Rough figures, taken from calculations and perturbed at random.

With the approximate HSE06 functional, the (0/1+) donor level above the valence band for a Ni interstitial defect in diamond cubic Si (Fd-3m, cubic) (remark: at or just beyond a band edge in HSE06) works out to -0.23 eV.
Turning to the complex formed by F on the O site and N on the O site in low quartz (SiO2) (remark: F_O–N_O(0) has rearranged away from the named sites), the approximate r2SCAN (2−/0) transition level above the valence band amounts to about 6.62 eV.
The table lists the approximate PBE0 (1−/0) acceptor level above the valence band for the complex formed by Al on the Si site and Ge on the Si site in beta-Si3N4 (P63/m, hexagonal) as 0.5 eV.
Property: (2−/0) transition level above the valence band; system: La on Hf's site next to Sc on Hf's site in HfZrO4 (Pc, an ordered alloy) (remark: the host may rearrange around La_Hf–Sc_Hf(0)); approximate r2SCAN value: about 0.8 eV.
System: an Al vacancy defect in wurtzite AlN (remark: v_Al can rearrange into a lower defect); functional: approximate PBE0; (0/1+) donor level above the valence band: about 1.1 eV.
The approximate HSE06 value of the (0/1+) donor level above the valence band for Be on Ga's site next to Li on Ga's site in beta-Ga2O3 (C2/m) (remark: the host may rearrange around Be_Ga–Li_Ga(+1)) is about 1.22 eV.
Our approximate PBE0 estimate of the (1−/0) acceptor level above the valence band for the complex formed by Mg on the Hf site and Y on the Hf site in ferroelectric orthorhombic HfO2 is about 1.30 eV.
Estimated (1−/0) acceptor level above the valence band for Hf on Si's site next to a vacancy of O in α-quartz SiO2 (P3221) (approximate PBE0): about 7.67 eV.
The approximate HSE06 data give the (1−/0) acceptor level above the valence band for the complex formed by C on the Al site and La on the Al site in alpha-Al2O3 (R-3c, rhombohedral) as about 5.41 eV.
Property: (1−/0) acceptor level above the valence band; system: the complex formed by F on the O site and a Zn vacancy defect in B4 ZnO; approximate r2SCAN value: -0.36 eV.
